Formula & Symmetry & System & Functional & Remark & Result \\
\hline
non-crystalline Si$_9$Ga$_{12}$Te$_{79}$ & - & - & ML-r²SCAN+rVV10 & a learned potential made the glass & energy of formation from the elements -0.03 eV per atom \\
Hf$_5$Si$_4$ & Pnma & - & ML-r²SCAN, from the Fermi surface & - & average plasma frequency 2.34 eV \\
Ni$_2$MnAg(3 3 1) surface & Fm$\bar{3}$m & - & ML-RPBE & - & ΔE_CH$_3$* (RPBE) 0.73 eV \\
Th5Pb3Ge & P63/mcm & (10-10) surface & an ML model of the study of adsorption in HSE06 (starting from r²SCAN's structures) & - & ΔE_H* (HSE06) -0.85 eV \\
ZrTaPt2 & P4/mmm & (111) surface & ML-r²SCAN & - & workfunction 4.32 eV \\
KNbO$_3$/CaZr$_{0.5}$Ti$_{0.5}$O$_3$ interface on BiScO$_3$(001) & - & - & an ML model of a dielectric-dependent hybrid+SOC & this method failed a lab check & conduction band offset (CaZr$_{0.5}$Ti$_{0.5}$O$_3$ relative to KNbO$_3$) 1.41 eV \\
ordered MnTe$_{0.75}$Se$_{0.25}$(1 1 4) surface & P$\bar{4}$m2 & - & ML-r²SCAN & - & ionisation energy 5.53 eV \\
NaBS$_2$ (sodium metathioborate) & R$\bar{3}$c & (10$\bar{1}$1) surface, from the bulk band edges & ML-HSE06 & - & ionisation energy 6.31 eV \\
Ba$_2$SrMg$_9$Se$_{12}$ & Fdd2 & - & an ML model of an optimally tuned hybrid with spin-orbit coupling & - & estimated energy band gap 4.16 eV \\
SrOFe2 & R-3m & - & ML-r²SCAN & - & K$_0$ 83 GPa \\
MnP4O12 & P21/c & Mg on O's site & ML-HSE06 & further charges may be stable & transition level ε(-1/0) measured from the VBM 2.65 eV \\
PdAuAl2 & P4/mmm & (105) surface & ML-r²SCAN & - & γ$_{surf}$ 1.00 J m-2 \\
interface between crystalline NbZr and a-Al$_2$O$_3$ & - & - & ML-r²SCAN & a learned potential made the glass & work of separation with slabs frozen at the interface geometry 3.66 J m-2 \\
ullmannite-type IrBiTe & - & - & ML-r²SCAN & - & high-frequency dielectric constant 23.7 \\
Sc3Zn7Mn2 & R-3m & - & ML-r²SCAN & - & plasma frequency ω$_p$ 2.78 eV \\
BaZnOS(110) [Cmcm]/ZrO$_2$(111) [Fm$\bar{3}$m] heterojunction & - & - & ML-r²SCAN+rVV10 with HSE06 band edges & - & valence band offset (BaZnOS relative to ZrO$_2$) 2.24 eV \\